crystal & space group & system & method & remark & result \\
\hline
monolayer SnO on Al(100) & - & - & ML-r²SCAN+rVV10 & - & unrelaxed work of adhesion 0.51 J/m2 \\
WRh3 on InAlAs2(001) & - & - & ML-r2SCAN & - & interface energy 0.64 J/m2 \\
BaCsF$_6$Rh & F-43m & - & ML-r2SCAN & - & effective mass of electrons 2.41 mₑ \\
Na2Ge2O5 & Ima2 & (100) surface, from the bulk band edges & ML-r2SCAN & - & ionisation energy 6.56 eV \\
SiLi3 & P21/m & - & ML-LDA & - & shear modulus G 28.4 GPa \\
Br$_6$Ca$_4$F$_3$H$_3$Sr$_2$ & Fdd2 & - & ML-HSE06 & - & estimated band gap 5.56 eV \\
AgAlO$_2$(10-10) (P6$_3$/mmc)/ZnS(110) (F-43m) heterostructure & - & - & ML-r²SCAN+rVV10 with HSE06 band edges & - & valence band offset E$_v$(film) − E$_v$(substrate) -0.57 eV \\
Fm-3m ZrO2(110) on P4/nmm Ba2OTe(001) & - & - & ML-r²SCAN+rVV10 & this method failed a lab check & W$_{sep}$ 0.67 J/m2 \\
Sr2BaLa2Zr3O12 & P1 & - & ML-r2SCAN & - & estimated band gap 4.25 eV \\
Pr2O3 & P-3m1 & - & ML-GW (G0W0 from r²SCAN) & 4f levels left out & estimated band gap 5.76 eV \\
Li12Ca3Ti5O4 & P4mm & - & ML-r2SCAN & - & B$_0$ 41.3 GPa \\
P63/mcm Mn5Ge3(0001) on Fd-3m C(111) & - & - & ML-r²SCAN+rVV10 with HSE06 band edges & this method failed a lab check & n-type SBH 4.14 eV \\
Na$_2$PtSe$_2$ & Cmc2$_1$ & Br substitutional on Se & ML-DD-RSH-CAM & further charges may be stable & transition level ε(+1/0) measured from the VBM 1.53 eV \\
Ba$_3$O$_2$Se(10-10) slab & P-3m1 & from the bulk band edges & ML-HSE06 & - & ionisation energy 4.43 eV \\
SrNiH6 & R-3m & - & ML-r²SCANh & - & estimated band gap 3.13 eV \\
Hf5Mn2Bi2C2O13 & P-1 & - & ML-HSE06 & - & estimated band gap 1.71 eV \\
InIr$_4$Rh$_3$ScTi$_5$ & P1 & - & ML-r2SCAN & - & electrical resistivity at 300 K 50 micro-ohm cm \\
Ti2MoNi & Fm-3m & (311) surface & ML-r²SCAN+rVV10 & - & surface energy γ 2.85 J/m2 \\
LaYSb2Se6 & Pmn21 & at 300 K & ML-r2SCAN & - & lattice contribution to thermal conductivity in the isotopically pure limit 0.79 W/(m K) \\
amorphous Se-S (13 at.% S, balance Se) & - & - & ML-r²SCAN+D3 & a learned potential made the glass & estimated electronic band gap ignoring tail states 1.71 eV \\
ScHfIn2 & P4/mmm & - & ML-r2SCAN & - & estimated band gap 0.00 eV \\
ZrNb/a-Al$_2$O$_3$ interface & - & - & ML-r2SCAN & a learned potential made the glass & unrelaxed W$_{sep}$ 3.43 J/m2 \\
AgInO$_2$(01-12) (R-3m)/NdPO$_4$(001) (P2$_1$/c) heterostructure & - & - & ML-r²SCAN+rVV10 with HSE06 band edges & 4f levels left out & valence band offset E$_v$(film) − E$_v$(substrate) 1.84 eV \\
La3TaO & Pm-3m & - & ML-r²SCAN+rVV10 & - & plasma energy 4.07 eV \\